Learned estimates of DFT results for materials that may not exist (not first-principles results)

## PbSn$_2$O$_3$ (C2/c), O monovacancy, in the growth that favours it most
ML-r2SCAN with HSE06 band edges results
remark: further charges may be stable
formation energy with the Fermi level at midgap: 0.91 eV

## AlAs$_{1-x}$Sb$_x$ (x = 0.0625)/GaAs heterojunction, pseudomorphic on In$_{0.4375}$Ga$_{0.5625}$As(001)
ML-HSE06+SOC results
remark: this method failed a lab check
conduction band offset E$_c$(GaAs) − E$_c$(AlAs$_{0.9375}$Sb$_{0.0625}$): -0.33 eV

## Li6NI3 (I4/m), Fe on Li's site
ML-r2SCAN+rVV10 with HSE06 band edges results
remark: further charges may be stable
charge-state transition level (0/-) referenced to the VBM: 3.50 eV

## Zn$_3$Ga$_3$Fe$_{22}$Co$_3$Pd$_2$ (Amm2)
ML-r²SCAN results
Drude plasma energy ħΩ_p: 4.60 eV

## amorphous Ge$_{19}$Si$_{34}$Te$_{47}$
ML-r2SCAN+rVV10 results
remark: a learned potential made the glass
mass density: 4.51 g/cm³

## KSrCl3 (Pm-3m)
ML-r2SCAN+rVV10 results
average electron effective mass: 0.43 m0

## Li$_7$Ca$_2$TlBr$_{12}$F$_2$ (Immm)
ML-HSE results
predicted band-gap energy: 2.21 eV

## amorphous Ga$_{18}$P$_{82}$
ML-r2SCAN with HSE06's shift results
remark: a learned potential made the glass; this method failed a lab check
predicted Tauc gap energy E$_T$: 1.71 eV

## Ca2Mn7Ni2O16 (P63/mmc)
ML-r2SCAN+U results
remark: without LO-TO splitting
highest-frequency Γ mode without LO–TO splitting: 714 cm-1

## fcc Au(111) contact on rhombohedral La$_4$Ti$_3$O$_{12}$(0001)
ML-r2SCAN+rVV10 with HSE06 band edges results
remark: this method failed a lab check
n-type SBH: 2.06 eV

## La0.5Bi0.5Al0.75Sc0.25O3/La0.5Bi0.5ScO3 on CaTiO3(001)
an ML model of a dielectric-dependent hybrid+SOC results
remark: this method failed a lab check
conduction band offset E$_c$(La$_{0.5}$Bi$_{0.5}$ScO$_3$) − E$_c$(La$_{0.5}$Bi$_{0.5}$Al$_{0.75}$Sc$_{0.25}$O$_3$): 0.16 eV

## orthorhombic Mo$_2$C(010) on a rhombohedral Ga$_3$PO$_7$(11-20) substrate
ML-r2SCAN+rVV10 results
remark: this method failed a lab check
ideal work of separation: 2.87 J m⁻²

## Sc$_2$Pd$_5$Al (Pbam)
ML-r²SCAN results
bulk modulus B$_0$: 151 GPa

## Y$_7$Co$_3$ (P2$_1$), (100) surface
ML-r²SCAN results
workfunction: 2.83 eV

## a-La$_{0.9}$Er$_{0.1}$O$_{1.09}$N$_{0.27}$/4H-SiC heterojunction
ML-r2SCAN with hybrid band edges results
remark: a learned potential made the glass; this method failed a lab check; 4f levels left out
conduction band offset E$_c$(La$_{0.9}$Er$_{0.1}$O$_{1.09}$N$_{0.27}$) − E$_c$(4H-SiC): -0.26 eV

## TiSi$_2$(010) [Cmcm] contact on tetragonal Bi$_2$O$_2$Se(112)
ML-r2SCAN+rVV10 with HSE06 band edges results
remark: this method failed a lab check
n-type SBH: -0.57 eV